# Surrogate-model predictions for materials that may not exist (not simulated directly)

| formula | space group | functional | estimated band gap [eV] |
|---|---|---|---|
| Ba2TiO4 | Fmm2 | ML-HSE06 hybrid DFT | 3.9 |
| TlPt(SO4)2 | C2/m | ML-HSE06 hybrid DFT | 2.6 |